A fitted model's guesses for materials that may not exist.

When orthorhombic Ti₃B₄ (001) on top of InSe (0001) [P6₃/mmc] is calculated with ML-r2SCAN+rVV10 with HSE06 band edges (remark: this method failed a lab check), the electron barrier is 0.48 eV. When monolayer MoSSe (S side down) on Zr(10-10) is calculated with ML-r2SCAN+rVV10 with HSE06 band edges (remark: this method failed a lab check), the electron barrier is 0.90 eV. When In0.5625Al0.1875Ga0.25As/Al0.0625Ga0.9375As0.375Sb0.625 on AlAs(001) is calculated with ML-HSE06 + SOC (remark: this method failed a lab check), the electron barrier from the first layer into the second is 0.48 eV. We ran ML-DFT (r2SCAN) on As1 P2 Y3 (Pnma) and found that its formation energy is -1.80 eV per atom.